1. K1 O4 Rb1 Ru1 (P21/m): ML-r2SCAN meta-GGA predicted least direct gap 1.33 eV
2. Ga2 S2 Se2 Zn1 (P-42m): ML-r2SCAN+rVV10 predicted least direct gap 2.02 eV
3. C8H16N6Cl2 (C2/c): ML-HSE06 hybrid DFT predicted least direct gap 4.93 eV
4. Ag1 B2 Fe1 O5 (P-1): ML-r2SCAN+U predicted least direct gap 1.92 eV
5. SrMoN2 (P63/mmc): ML-HSE06 hybrid DFT predicted least direct gap 1.29 eV
6. Ge1 Hf1 O5 Zn1 (Pnnm): ML-r2SCAN meta-GGA predicted least direct gap 3.54 eV
7. Ag2 Ba1 Ca1 Cl2 Te2 (P4mm): ML-r2SCAN meta-GGA predicted least direct gap 1.87 eV
8. Au2 F8 Hg1 (P21/c): ML-HSE06 hybrid DFT predicted least direct gap 3.85 eV
9. Cd3Br5Cl (Cmmm): ML-r2SCAN+rVV10 predicted least direct gap 3.06 eV
10. Mn2 Na2 S3 (C2/c): ML-HSE06 hybrid DFT predicted least direct gap 3.53 eV
11. Au2 K1 Na1 Se2 Te2 (P21/c): ML-r2SCAN+rVV10 predicted least direct gap 0.93 eV
12. Mg2 Ni1 O2 Ru1 S4 (C2/m): ML-HSE06 hybrid DFT predicted least direct gap 0.98 eV
13. Cr4 Fe3 Mo1 Na2 O24 Ti5 (P1): ML-r2SCAN+U predicted least direct gap 0.93 eV
14. Ba2 Br2 O2 Zn1 (Cmce): ML-HSE06 hybrid DFT predicted least direct gap 4.50 eV
15. Na4Sr7Li4CaBr24 (Pmmn): ML-HSE06 hybrid DFT predicted least direct gap 5.60 eV
16. As1 Fr3 O24 Se4 Te2 Y2 (P-3): ML-HSE06 hybrid DFT predicted least direct gap 4.79 eV
17. Ba1 Cu2 Se3 Si1 Te1 (P1): ML-r2SCAN+rVV10 predicted least direct gap 1.20 eV
18. S4 Sb1 Y1 (Pbca): ML-r2SCAN+rVV10 predicted least direct gap 1.02 eV
19. Br4 Cs2 I2 Re1 (I4/m): ML-HSE06 hybrid DFT predicted least direct gap 2.57 eV
20. H24 Ni1 O14 Sb16 Tc2 Te2 (P-1): ML-r2SCAN+rVV10 predicted least direct gap 1.29 eV
21. Ca2 S1 Se1 (P3m1): ML-HSE06 hybrid DFT predicted least direct gap 3.93 eV
22. Cd2 F5 H6 Mg2 N3 (P1): ML-HSE06 hybrid DFT predicted least direct gap 4.31 eV
23. Al8 Ca3 O16 Pt1 (Cm): ML-r2SCAN meta-GGA predicted least direct gap 2.41 eV
24. N1 P1 Sr1 Zr1 (R-3m): ML-r2SCAN meta-GGA predicted least direct gap 0.81 eV